Estimates for ideal, clean interfaces

ML-estimated r2SCAN+rVV10 predicts that V2AlC(10-10) covered by Ti3InN(100) has a work of separation of 2.7 J/m².